crystal & space group & system & functional & remark & result \\
\hline
Li8Ti2CrAsO12 & C2 & (001) surface & ML-r2SCAN & - & E_surf 0.93 J m⁻² \\
orthorhombic Sr5Al2Sb6 & Pbam & (120) surface plane, from the bulk band edges & ML-HSE06 & - & ionization potential (IP) 3.92 eV \\
Bi(0001) on LaAlO3(10−10) (rhombohedral perovskite structure) & - & - & ML-r2SCAN+rVV10 & this method failed a lab check & interfacial work of separation 0.35 J m⁻² \\
orthorhombic MgS3O9 & Imm2 & - & ML-GW (G0W0 from r2SCAN) & - & estimated bandgap energy 7.19 eV \\
amorphous Fe54B28Ti18 & - & - & ML-r2SCAN & a learned potential made the glass; the modulus is about 15% above a fully relaxed glass's & modulus of elasticity in tension 182 GPa \\
amorphous silicon lanthanum titanium oxynitride (Si0.65La0.24Ti0.11O1.04N0.56) & - & - & an ML model of a learned potential & - & mass density 3.85 g/cm3 \\
monoclinic La6N5 & C2/m & (021) surface plane & ML-r2SCAN & - & work function Φ 2.44 eV \\
Mg2GaPN4 & Pmn21 & Cu on Mg's site & ML-r2SCAN with HSE06 band edges & further charges may be stable & transition level ε(0/+) measured from the VBM 0.33 eV \\
tetragonal Al3Mo13 & P42/nmc & - & ML-r2SCAN & - & ΔE_f -0.11 eV atom⁻¹ \\
amorphous Si14As5Te74S7 & - & - & ML-r2SCAN+rVV10 & a learned potential made the glass & modulus of elasticity in tension 17.4 GPa \\
trigonal Ag7Pd24AuS48 & P-3m1 & - & ML-r2SCAN & - & estimated bandgap energy 0.00 eV \\
tetragonal BaSb6O & P4/mmm & (113) surface plane & ML-r2SCAN & - & work function Φ 4.00 eV \\
rhombohedral Ta3C2P & R3m & P–C antisite pair, charge: 0 & ML-r2SCAN & - & site-exchange energy for two neighboring atoms 2.49 eV \\
monoclinic NaGd2Bi3W2S8O6 & C2/m & Na_{i} migration, ion charge: 1, path: the easiest & ML-r2SCAN on a learned potential's paths & - & diffusion barrier 0.33 eV \\
hexagonal Ru & P63/mmc & isolated Zr solute atom & ML-r2SCAN & - & dissolution energy from the elemental solute -0.27 eV \\
LuPd on amorphous HfO2 with 7 O/nm² between them & - & - & ML-r2SCAN & a learned potential made the glass & unrelaxed interfacial separation energy per unit area 4.12 J m⁻² \\
triclinic Ra2NiTe4O10Cl2 & P-1 & - & ML-r2SCAN+U & without LO-TO splitting & top zone-centre optical mode 778 cm-1 \\
orthorhombic La2CuScS5 & Cmc21 & - & ML-r2SCAN & - & ΔE_f -2.08 eV atom⁻¹ \\
Ti3C & P42/n & (101) surface & ML-r2SCAN & - & work function Φ 3.43 eV \\
triclinic ICl2 & P1 & - & ML-HSE06 & - & estimated bandgap energy 2.59 eV \\
a-In2O3 deposited on 3C-SiC & - & - & ML-r2SCAN with hybrid band edges & a learned potential made the glass; this method failed a lab check & conduction band offset (CBO, In2O3 relative to 3C-SiC) -1.42 eV \\
tetragonal TiNiB5 & P4/mmm & - & ML-r2SCAN & - & bulk modulus K 241 GPa \\
orthorhombic ordered Mg0.5Zn0.5TiNiO4 & Imma & - & ML-r2SCAN+U & - & average electron effective mass 1.41 m₀ \\
Nb (100) on an Ir2Si (100) substrate & - & - & ML-r2SCAN+rVV10 & this method failed a lab check & interfacial work of separation 5.81 J m⁻² \\